Machine-learning estimates, not calculations

barium bromide (100) [Pnma] with a hafnium oxide (010) [Pbca] overlayer by ML-predicted r²SCAN+rVV10 => separation work 1.2 J/m²